Estimates, from a fitted model

Columns: ML-estimated workfunction [electron volts]; ML-estimated Young's modulus [GPa]; ML-estimated Debye temperature [K]
H12C4N5Br0.3I0.7: 5.0, 17.0, 272
GdO6: 5.3, 40.2, 263
DyRbSe2: 4.2, 60, 220
NdO6: 5.3, 41.3, 272
LaRbTeS: 3.9, 47.6, 198
NiBr2O6: 5.8, 52, 288
Fe1.63Sb0.37Te1.85Se1.15: 4.9, 104, 276
YSi0.342B5.358: 4.6, 266, 807